Values estimated by a neural network for real and hypothetical materials (not simulated directly).

[ML-r2SCAN+D3] amorphous Ga15Ge19S36Sb7Si23 (remark: a learned potential made the glass): form. energy = -0.26 eV atom⁻¹
[ML-r2SCAN+D3] amorphous Ga7Ge20Te73 (remark: a learned potential made the glass): form. energy = 0.01 eV atom⁻¹
[ML-r2SCAN+D3] amorphous Sb25As20Si14Se41 (remark: a learned potential made the glass): form. energy = -0.14 eV atom⁻¹
[ML-r2SCAN+D3] amorphous Se29Si11Te60 (remark: a learned potential made the glass): form. energy = -0.01 eV atom⁻¹
[ML-r2SCAN+D3] amorphous Ga22Sb12Te66 (remark: a learned potential made the glass): form. energy = -0.14 eV atom⁻¹
[ML-r2SCAN+D3] amorphous As40Ge14Te46 (remark: a learned potential made the glass): form. energy = 0.11 eV atom⁻¹
[ML-DFT-r2SCAN] amorphous As56Al44 oxide (remark: a learned potential made the glass): form. energy = -2.43 eV atom⁻¹
[ML-DFT-r2SCAN] amorphous Al46Si41Mg13 oxide (remark: a learned potential made the glass): form. energy = -3.00 eV atom⁻¹
[ML-DFT-r2SCAN] amorphous Si65Mg30Ti5 oxynitride with 35% N (remark: a learned potential made the glass): form. energy = -2.23 eV atom⁻¹
[ML-DFT-r2SCAN] amorphous Al70Sc30 oxide (remark: a learned potential made the glass): form. energy = -3.28 eV atom⁻¹
[ML-DFT-r2SCAN] amorphous Al2O3-La2O3-Ta2O5-SiO2 (22.7 mol% La2O3, 18.2 mol% SiO2 and 12.7 mol% Ta2O5, balance Al2O3) (remark: a learned potential made the glass): form. energy = -3.27 eV atom⁻¹
[ML-DFT-r2SCAN] amorphous Si75Sc25 oxide (remark: a learned potential made the glass): form. energy = -3.07 eV atom⁻¹
[ML-DFT-r2SCAN] amorphous Si0.58Sc0.22La0.2OxNy (N/(N+O) = 0.27) (remark: a learned potential made the glass): form. energy = -2.72 eV atom⁻¹
[ML-DFT-r2SCAN] amorphous Si43Mg29Al28 oxide (remark: a learned potential made the glass): form. energy = -2.98 eV atom⁻¹
[ML-r2SCAN+D3] amorphous Ga29Ge16Se55 (remark: a learned potential made the glass): form. energy = -0.44 eV atom⁻¹
[ML-DFT-r2SCAN] amorphous MgO-Sc2O3-Nb2O5-SiO2 (25.2 mol% Sc2O3, 10.9 mol% Nb2O5 and 5.4 mol% SiO2, balance MgO) (remark: a learned potential made the glass): form. energy = -3.10 eV atom⁻¹
[ML-r2SCAN+D3] amorphous As14S35Sb11Se40 (remark: a learned potential made the glass): form. energy = -0.03 eV atom⁻¹
[ML-DFT-r2SCAN] amorphous Ga0.85Sc0.15O1.5 (remark: a learned potential made the glass): form. energy = -2.43 eV atom⁻¹
[ML-DFT-r2SCAN] amorphous SiO2-Y2O3-Al2O3 (19 mol% Y2O3 and 11.8 mol% Al2O3, balance SiO2) (remark: a learned potential made the glass): form. energy = -3.21 eV atom⁻¹
[ML-DFT-r2SCAN] amorphous Al0.52Ge0.28Mg0.2OxNy (N/(N+O) = 0.4) (remark: a learned potential made the glass): form. energy = -2.05 eV atom⁻¹
[ML-DFT-r2SCAN] amorphous Y2O3-doped SiO2 (16.3 mol% Y2O3) (remark: a learned potential made the glass): form. energy = -3.15 eV atom⁻¹
[ML-r2SCAN+D3] amorphous Ge36Sb17S47 (remark: a learned potential made the glass): form. energy = -0.13 eV atom⁻¹
[ML-r2SCAN+D3] amorphous Ge16S73Sb3Se8 (remark: a learned potential made the glass): form. energy = -0.09 eV atom⁻¹
[ML-r2SCAN+D3] amorphous Ge11Sb56Te33 (remark: a learned potential made the glass): form. energy = 0.03 eV atom⁻¹
[ML-r2SCAN+D3] amorphous Ge22S25Te53 (remark: a learned potential made the glass): form. energy = -0.05 eV atom⁻¹
[ML-DFT-r2SCAN] amorphous SiO2-Ta2O5-Al2O3-Sc2O3 (13.1 mol% Ta2O5, 6.9 mol% Al2O3 and 5 mol% Sc2O3, balance SiO2) (remark: a learned potential made the glass): form. energy = -2.99 eV atom⁻¹
[ML-r2SCAN+D3] amorphous Se74Si26 (remark: a learned potential made the glass): form. energy = -0.30 eV atom⁻¹
[ML-r2SCAN+D3] amorphous Ge26Sb16Se28Te30 (remark: a learned potential made the glass): form. energy = -0.06 eV atom⁻¹
[ML-r2SCAN+D3] amorphous Ge23Sb13Se5Te59 (remark: a learned potential made the glass): form. energy = 0.03 eV atom⁻¹
[ML-DFT-r2SCAN] amorphous Si0.88Ta0.07Sc0.05OxNy (N/(N+O) = 0.38) (remark: a learned potential made the glass): form. energy = -2.13 eV atom⁻¹
[ML-r2SCAN+D3] amorphous Ga12Sb32Se56 (remark: a learned potential made the glass): form. energy = -0.30 eV atom⁻¹
[ML-DFT-r2SCAN] amorphous Si0.61Al0.29Y0.1OxNy (N/(N+O) = 0.05) (remark: a learned potential made the glass): form. energy = -2.93 eV atom⁻¹